In place of calculations or measurements, all entries below give a machine-learned model's estimate of what the named method would yield. Some random noise has been added.

With exchange and correlation described by ML-estimated DFT-r2SCAN, the work of adhesion (energy per area to part the interface into relaxed surfaces, leaving the impurity where the energy is lower) for the Cu(111)-on-LaGaO₃(100) interface carrying 8.6e14 B atoms per square centimetre (remark: not checked against measurements) is 1.61 J/m².
With the ML-estimated DFT-r2SCAN functional, the relaxed separation work for the Rh(001)/ScPO₄(100) junction incorporating F at 4.4 atoms per nm² (remark: not checked against measurements) works out to 0.9 J/m².
Entry for the Sb(0001)-on-B-terminated ZrB₂(0001) interface carrying an amount of Mg equivalent to 1.00 ML (remark: this method has passed no lab check, and failed one on pairs that react): ML-estimated r2SCAN+rVV10 film-substrate work of separation (including relaxation, with the impurity remaining on the surface where it is more stable) = 1.7 J/m².
For the relaxed separation work of Hf-terminated SrHfO₃(101) covered first with Cr impurities at 9.8e14 cm⁻² and then with Mg(0001) (remark: not checked against measurements), ML-estimated DFT-r2SCAN yields about 1.3 J/m².
For the relaxed separation work for Os(0001) on tetragonal zirconia-type HfO₂(101) with an amount of S equivalent to 1/4 ML trapped beneath the film (remark: this method failed a lab check: a work of adhesion's change between two substrates), the ML-estimated r2SCAN+rVV10 value is 0.48 J/m².
The ML-estimated DFT-r2SCAN relaxed interfacial work of separation for CuPd(110) in contact with IrO₂(100) across an interface containing Zr at 5.9 atoms per nm² (remark: not checked against measurements) is 1.0 J/m².
Going by ML-estimated r2SCAN+rVV10, the work of separation (relaxed, with the impurity staying on whichever surface gives the lower energy) for the interface between Tl(0001) and PtSi(011) containing 2.6 atoms of Cl per square nanometre (remark: this method has passed no lab check, and failed one on pairs that react) should be 0.9 J/m².
For a system consisting of the Al(111)/SnO₂(110) junction incorporating 8.2e14 C atoms per square centimetre (remark: this method failed a lab check: a work of adhesion's change between two substrates), the ML-estimated r2SCAN+rVV10 work of separation is about 1.36 J/m².
The ML-estimated DFT-r2SCAN value of the work of separation after relaxation for the Ni(001)/baddeleyite-type HfO₂(001) interface with S at a coverage of 0.33 ML (remark: not checked against measurements) is 0.1 J/m².
Note that the ML-estimated DFT-r2SCAN interfacial work of separation (both surfaces relaxed, impurity retained by the one that binds it more strongly) for the Re(0001)-on-TaN-terminated ε-TaN-type TaN(112̄1) interface carrying 9.5e14 atoms/cm² of Mn (remark: not checked against measurements) is 4.3 J/m².
With exchange and correlation described by ML-estimated DFT-r2SCAN, the relaxed work of separation (cost per unit area of detaching the film, with the impurity on the more favourable face) for the interface between Au(111) and NbSi₂(112̄1) containing 5.2 H atoms per square nanometre (remark: not checked against measurements) is 1.46 J/m².
Property: relaxed interfacial work of separation; system: the interface between Ag(111) and PdCoO₂(011̄2) containing 9.3 atoms/nm² of S (remark: this method has passed no lab check, and failed one on pairs that react); ML-estimated r2SCAN+rVV10 value: about 1.17 J/m².
The ML-estimated r2SCAN+rVV10 number for the interfacial work of separation (both surfaces relaxed, impurity retained by the one that binds it more strongly) of Ce(001) on Ta₂C(011̄2) with Cl at a coverage of 1.50 ML where the two meet (remark: this method has passed no lab check, and failed one on pairs that react) is 0.8 J/m².
ML-estimated r2SCAN+rVV10 predicts the work of separation for Cr(110) on LiCl(001) with 9.7e14 N atoms per square centimetre trapped beneath the film (remark: this method failed a lab check: a work of adhesion's change between two substrates) to be 0.17 J/m².
